Within ML-r²SCAN+rVV10 with HSE06 band edges, a hexagonal Ti(101̄1)/tetragonal ZrO₂(001) Schottky contact, fit 3 (remark: this method failed a lab check) is found to have a φ_Bn of 0.85 eV.

Within ML-r²SCAN+rVV10, non-crystalline Zn-Mg-Ge-O (cation ratio Zn:Mg:Ge = 76:20:4) (remark: a learned potential made the glass) is found to have a formation energy relative to the pure elements of -1.80 eV per atom.

Within ML-r2SCAN, Tc in Al at 550 K is found to have a Gibbs free energy of grain boundary segregation of -0.28 eV.

Rb on Y's site in RbYO2 (space group R-3m) (in the growth that favours it most) was studied in ML-r²SCAN with HSE06 band edges (remark: further charges may be stable), where its energy of defect formation with the Fermi level at the gap centre equals 0.62 eV.

NpCu₂K₂S₄ (space group C2/m) was studied in ML-G0W0 with spin-orbit coupling, where its predicted electronic band gap equals 1.50 eV.

the Ge(001)–RhSn₂ interface was studied in ML-r2SCAN, where its interfacial energy σ equals 0.80 J m-2.

Within ML-r²SCAN+rVV10, Al₅Sb₂P₃ (space group P4̄2₁m) is found to have a predicted electronic band gap of 0.92 eV.

Within ML-HSE06, CaLa2As2Te (space group P3m1) is found to have a high-frequency relative permittivity of 9.7.